ML-DFT (r2SCAN) predicts that Pt$_{15}$Ir$_2$Ag$_4$La$_{12}$ (space group P2/m) has a plasmonic quality −ε1/ε2 at 633 nm of 0.03.
ML-DFT (r2SCAN) predicts that Au$_4$Pd$_5$Sm (space group Cmmm) has a plasmonic quality −ε1/ε2 at 633 nm of 0.13.